Machine-learning estimates, not calculations

SrTiO3 (I4/mcm), N migration by the vacancy mechanism, tetragonal, on O's site, paired with a vacancy of O, charge +3
functional: ML-estimated hybrid DFT (HSE06)
migration barrier: 1.12 eV

SiC (P6_3mc), interstitial N (N_i) diffusion, 4H, charge state +1
functional: ML-estimated DFT (r2SCAN)
migration barrier: 2.46 eV